According to ML-r²SCAN+rVV10, Pm$\bar{3}$m CsCl(110) on top of Pm$\bar{3}$m Sc$_3$InN(100) (remark: this method failed a lab check) has a work of separation per unit area of 0.56 J/m^2.
At the ML-r²SCAN+rVV10 level, Fm$\bar{3}$m Na$_2$Se(110) on top of P$\bar{3}$m1 Pr$_2$O$_3$(0001) (remark: this method failed a lab check) shows a work of separation per unit area of 0.64 J/m^2.
According to ML-r²SCAN+rVV10, Pnma YAlO$_3$(001) on top of R3c BiFeO$_3$(11$\bar{2}$0) (remark: this method failed a lab check) has a work of separation per unit area of 3.26 J/m^2.
At the ML-r²SCAN+rVV10 level, R$\bar{3}$m RbNdO$_2$(10$\bar{1}$4) on top of P2$_1$ HfZrO$_4$(001) [ferroelectric hafnia (100)] (remark: this method failed a lab check) shows a work of separation per unit area of 1.34 J/m^2.
At the ML-r²SCAN+rVV10 level, Fm$\bar{3}$m Rh(111) on top of Fm$\bar{3}$m NdSe(100) (remark: this method failed a lab check) shows a work of separation per unit area of 2.74 J/m^2.
According to ML-r²SCAN+rVV10, Fd$\bar{3}$m LaNi$_2$(110) on top of F$\bar{4}$3m GaAs(110) (remark: this method failed a lab check) has a work of separation per unit area of 2.18 J/m^2.
At the ML-r²SCAN+rVV10 level, C2/m CuAl(001) on top of I4/mmm Y$_2$BiO$_2$(001) (remark: this method failed a lab check) shows a work of separation per unit area of 2.53 J/m^2.
According to ML-r²SCAN+rVV10, Pm$\bar{3}$m TlBr(110) on top of I4$_1$/a SrZnF$_4$(001) (remark: this method failed a lab check) has a work of separation per unit area of 0.45 J/m^2.
According to ML-r²SCAN+rVV10, R$\bar{3}$c LaAlO$_3$(10$\bar{1}$4) on top of Pm$\bar{3}$m KZnF$_3$(100) (remark: this method failed a lab check) has a work of separation per unit area of 1.49 J/m^2.
According to ML-r²SCAN+rVV10, Fm$\bar{3}$m TaC(100) on top of P4$_2$/mnm IrO$_2$(100), fit 2 (remark: this method failed a lab check) has a work of separation per unit area of 2.95 J/m^2.
According to ML-r²SCAN+rVV10, P4$_1$2$_1$2 SiO$_2$(001) on top of Pnma Cr$_3$C(001) (remark: this method failed a lab check) has a work of separation per unit area of 3.31 J/m^2.
At the ML-r²SCAN+rVV10 level, P6$_3$/mmc K$_3$P(10$\bar{1}$0) on top of P6$_3$/mmc WSe$_2$(0001) (remark: this method failed a lab check) shows a work of separation per unit area of 0.32 J/m^2.
At the ML-r²SCAN+rVV10 level, Fm$\bar{3}$m TaN(100) on top of Cmc2$_1$ Rb$_2$S$_3$(110) (remark: this method failed a lab check) shows a work of separation per unit area of 0.95 J/m^2.
According to ML-r²SCAN+rVV10, P6$_3$/mmc Tc(10$\bar{1}$0) on top of Pmn2$_1$ AgCd$_2$GaS$_4$(100), fit 2 (remark: this method failed a lab check) has a work of separation per unit area of 2.19 J/m^2.
According to ML-r²SCAN+rVV10, P2$_1$/c MoO$_2$(10$\bar{1}$) on top of F$\bar{4}$3m AlP(110) (remark: this method failed a lab check) has a work of separation per unit area of 1.32 J/m^2.
At the ML-r²SCAN+rVV10 level, I4$_1$/amd MoB(001) on top of Fm$\bar{3}$m KI(100) (remark: this method failed a lab check) shows a work of separation per unit area of 0.50 J/m^2.
According to ML-r²SCAN+rVV10, R-3 CrCl3(0001) on Pnnm FeSe2(010) (remark: this method failed a lab check) has a work of separation per unit area of 0.25 J/m^2.
According to ML-r²SCAN+rVV10, Fm$\bar{3}$m Pt(111) on top of I4/mmm Sr$_2$TiO$_4$(001) (remark: this method failed a lab check) has a work of separation per unit area of 1.27 J/m^2.
At the ML-r²SCAN+rVV10 level, P6$_3$/mmc InGaO$_3$(0001) on top of P$\bar{3}$m1 TiS$_2$(0001) (remark: this method failed a lab check) shows a work of separation per unit area of 0.27 J/m^2.
According to ML-r²SCAN+rVV10, C2/m TiO(20$\bar{1}$) on top of Fd$\bar{3}$m Si(111), fit 4 (remark: this method failed a lab check) has a work of separation per unit area of 2.42 J/m^2.
At the ML-r²SCAN+rVV10 level, Pm$\bar{3}$m K$_3$AuO(100) on top of Pcca BiGaO$_3$(010) (remark: this method failed a lab check) shows a work of separation per unit area of 1.03 J/m^2.
At the ML-r²SCAN+rVV10 level, Pm$\bar{3}$m HoMg(110) on top of F$\bar{4}$3m GaP(110) (remark: this method failed a lab check) shows a work of separation per unit area of 2.46 J/m^2.
According to ML-r²SCAN+rVV10, I4/mcm Nb$_5$Si$_3$(101) on top of C2/m GaTe(20$\bar{1}$) (remark: this method failed a lab check) has a work of separation per unit area of 1.37 J/m^2.
According to ML-r²SCAN+rVV10, C2/m TaAs2(100) on I-42d CuInSe2(110) (remark: this method failed a lab check) has a work of separation per unit area of 1.10 J/m^2.